# Predictions of a model fitted to DFT

ML-r²SCAN run on RbCu₄P₂ (No. 166) finished: T_D = 289 K
ML-r²SCAN run on MgTiN₂ (No. 33) finished: T_D = 629 K
ML-r²SCAN run on Mg₆AgPt (No. 200) finished: T_D = 310 K
ML-r²SCAN run on Mg₇In₃Pd₄ (No. 6) finished: T_D = 269 K
ML-r2SCAN+U run on GdZn2S4 (C2/c) finished: T_D = 286 K
ML-r2SCAN+rVV10 run on BaPt₃O₈ (No. 166) finished: T_D = 295 K
ML-r²SCAN run on Cs₂BaSr₃₆Zn₆Cu₁₂ (No. 204) finished: T_D = 151 K
ML-r²SCAN run on Zr6ZnSi2 (P-62m) finished: T_D = 390 K